compound; space group; system; theory; remark; transition level above valence band (+1/0) [eV]
bismuth phosphate (BiPO4); I4_1/a, tetragonal; interstitial O (O_{i}); ML-HSE; further charges may be stable; 0.82
Y4Al2O9; P21/c; Fe on Y's site; ML-HSE; further charges may be stable; 0.90
Li3Ca2SbO6; C2/m; O vacancy; ML-r2SCAN with HSE06 band edges; further charges may be stable; 2.73
CuMg2GaS4; I-42m; As on S's site; ML-r2SCAN with HSE06 band edges; further charges may be stable; 0.49
Ag1 Rb1 Se4; P2_12_12_1, orthorhombic; F at the Se position (F_{Se}); ML-HSE; further charges may be stable; 0.50
NiSi3P2; P1; P vacancy; ML-r2SCAN with HSE06 band edges; further charges may be stable; 0.26
TlS2AtO8; C2/m; Ce on Tl's site; ML-r2SCAN with HSE06 band edges; further charges may be stable; 2.71
Ge1 In2 Se5; Pnma, orthorhombic; Sn at the In position (Sn_{In}); ML-HSE; further charges may be stable; 1.11
WMoS4; Cmm2; interstitial H; ML-HSE; further charges may be stable; 0.98
Ba5 O9 Pt2; P321, trigonal; La at the Ba position (La_{Ba}); ML-r2SCAN with HSE06 band edges; further charges may be stable; 2.37
Cd3SiO5; P4/nmm; Co on Si's site; ML-r2SCAN with HSE06 band edges; further charges may be stable; 1.13
Ba3 Se8 V2; R-3m, rhombohedral; La at the Ba position (La_{Ba}); ML-HSE; further charges may be stable; 1.24
ordered Al2CSe0.5S0.5; I-4, tetragonal; Au at the Se position (Au_{Se}); ML-DD-RSH-CAM; further charges may be stable; 1.08
BiZrRuO6; P312; Dy on Ru's site; ML-HSE; "further charges may be stable; 4f levels left out"; 0.22
lithium thioantimonate (Li3SbS4); I-42m, tetragonal; S-on-Sb antisite (S_{Sb}); ML-DD-RSH-CAM; further charges may be stable; 2.24
ordered Sr0.5Ca1.5Ge; Pmc2_1, orthorhombic; La at the Sr position (La_{Sr}); ML-HSE; further charges may be stable; 0.81
Mo1 O12 Sc6; R-3, rhombohedral; interstitial H atom (H_{i}); ML-HSE; further charges may be stable; 3.03
Ag1 Au1 O2; P2_1/c, monoclinic; Cl at the O position (Cl_{O}); ML-r2SCAN with HSE06 band edges; further charges may be stable; 1.52
ordered AlAs0.25P0.75; P-43m, cubic; interstitial P (P_{i}); ML-r2SCAN with HSE06 band edges; further charges may be stable; 1.22
Ba5 O2 Sb2; Ima2, orthorhombic; Sb-on-Ba antisite (Sb_{Ba}); ML-HSE; further charges may be stable; 0.70
monoclinic barium disilicate; -; C at the O position (C_{O}); ML-r2SCAN with HSE06 band edges; further charges may be stable; 3.06
Ge2 Mg1 O5; P-1, triclinic; N at the O position (N_{O}); ML-r2SCAN with HSE06 band edges; further charges may be stable; 1.70
ordered Ga0.5Al0.5As; I-42d, tetragonal; Si at the Ga position (Si_{Ga}); ML-HSE; further charges may be stable; 1.97
Ba2TiS4; P21/m; Co on Ti's site; ML-HSE; further charges may be stable; 0.26